- KNaLaTaO5 (No. 129), for T = 300 K: ML-DFT (r2SCAN) phonon thermal conductivity of the isotopically pure crystal 2.63 W/m·K
- Na2CuBeAl3Ga2 (Imm2): ML-DFT (r2SCAN) heat of formation -0.09 eV atom⁻¹
- Al0.5Ga0.5As0.625Sb0.375/GaAs1−xPx (x = 0.75) heterostructure (substrate: GaAs(001)): ML-HSE06 + spin-orbit coupling (remark: this method failed a lab check) barrier height for holes going from Al0.5Ga0.5As0.625Sb0.375 to GaAs0.25P0.75 0.53 eV
- Sr2Nb3CuRu2O16 (No. 2): ML-hybrid DFT (HSE06) predicted bandgap 1.55 eV